Estimates, from a fitted model

Columns: ML-estimated bulk modulus [GPa]; ML-estimated highest optical mode frequency [cm⁻¹]; ML-estimated characteristic Debye temperature [K]; ML-estimated formation enthalpy [eV/atom]
Sc₂MnGa₂FeS₈ | 70 406 328 -1.34
Mg₈Ni₅Pd₃O₁₆ (magnesium nickel palladium oxide) | 152 618 578 -2.05
RbGaGe₂O₆ | 78 936 417 -2.08
TiV₂ intermetallic | 138 299 293 -0.04
TiMoAlN (titanium molybdenum aluminum nitride) | 193 594 577 -0.92
Bi₆Se (bismuth selenide) | 37.7 127 124 -0.09
Ta₀.₅₃W₀.₄₇B (tantalum tungsten boride) | 338 681 539 -0.66
Cd₀.₉₅Sr₀.₀₅Sb₂Se₄ | 31.1 219 166 -0.38
Er₄SnOs intermetallic | 77 201 214 -0.56
EuNbIn₂Te₇ (europium niobium indium telluride) | 29.3 218 153 -0.68
Ni₀.₀₇Mg₀.₉₃O (nickel magnesium oxide) | 162 522 922 -2.96
V3Mn4 | 134 330 454 -0.23
Mn0.32Be0.68 | 142 702 791 -0.22
LaWO₃ (lanthanum tungsten oxide) | 174 639 385 -2.76
barium gadolinium tantalate | 148 774 388 -3.45
Na2ZnSe2S12H8 | 17.0 1891 232 -0.37
Y2Mo3S12 | 27.9 512 238 -1.00
GdYPdRh₂ intermetallic | 120 216 229 -0.80
Ba₀.₉₂Ni₄Sb₈.₅Sn₃.₅ | 78 204 263 -0.32
Te0.84Zr0.16Ru | 133 262 266 -0.39
K3FeS3 | 22.7 379 229 -1.21
Co(IO₃)₃ | 35.0 855 254 -0.49
SnOS (Pnna) | 65 583 314 -1.16
Cu(GeSe₂)₂ | 35.5 269 214 -0.32